Estimated by a model fitted to DFT

Within ML-r2SCAN+rVV10, P63/mmc Ti3AlC2(0001) on P4/nmm SrTiN2(001) (remark: this method failed a lab check: work of separation) is found to have a work of separation of 1.23 J/m².
Within ML-r2SCAN+rVV10, NaCl-type mercury polonide (110) on an orthorhombic FeAl<sub>3</sub>Si<sub>2</sub>(001) substrate is found to have a work of separation of 1.93 J/m².
Fm-3m Cu(100) on Fd-3m LuIr2(111) was studied in ML-r2SCAN+rVV10, where its work of separation equals 3.63 J/m².
rhombohedral MgAl<sub>2</sub>Se<sub>4</sub>(0001) on a hexagonal silicon nitride (0001) substrate was studied in ML-r2SCAN+rVV10, where its work of separation equals 0.44 J/m².
Fm-3m YSe(100) on Pm-3m ScAl3(100) was studied in ML-r2SCAN+rVV10, where its work of separation equals 1.81 J/m².
Within ML-r2SCAN+rVV10, orthorhombic iridium monosilicide (011) on a B2 HoHg(111) substrate is found to have a work of separation of 3.05 J/m².
Im-3m Fe(110) on Pa-3 RuTe2(100) was studied in ML-r2SCAN+rVV10 (remark: this method failed a lab check: work of separation), where its work of separation equals 2.02 J/m².
Within ML-r2SCAN+rVV10, Sc(0001) on LiGaO2(010) (β-NaFeO2 structure) (remark: this method failed a lab check: a work of adhesion's change between two substrates) is found to have a work of separation of 3.57 J/m².
Within ML-r2SCAN+rVV10, P3221 SiO2(10-10) on I4/mmm Bi2O2Se(112) is found to have a work of separation of 1.47 J/m².
Within ML-r2SCAN+rVV10, hexagonal dihafnium sulfide (0001) on a hexagonal magnesium(10-11) substrate is found to have a work of separation of 2.5 J/m².
hexagonal Nb<sub>2</sub>AlC(0001) on a cubic yttrium dodecaboride (111) substrate was studied in ML-r2SCAN+rVV10, where its work of separation equals 8.29 J/m².
Within ML-r2SCAN+rVV10, R-3m PdCoO2(0001) on I4/mmm In(110) is found to have a work of separation of 3.59 J/m².
Within ML-r2SCAN+rVV10, cubic titanium carbide (100) on a β-Zr<sub>2</sub>N<sub>2</sub>S(0001) substrate (remark: this method failed a lab check: work of separation) is found to have a work of separation of 2.01 J/m².
Within ML-r2SCAN+rVV10, cubic ScPd<sub>3</sub>(111) on a rhombohedral magnesium titanate (01-12) substrate (remark: this method failed a lab check: work of separation) is found to have a work of separation of 1.76 J/m².
Within ML-r2SCAN+rVV10, Immm K2PtS2(011) on Fm-3m LiI(110) is found to have a work of separation of 0.3 J/m².
B1 neodymium monotelluride (100) on a hexagonal magnesium telluride (10-10) substrate was studied in ML-r2SCAN+rVV10 (remark: this method failed a lab check: work of separation), where its work of separation equals 0.5 J/m².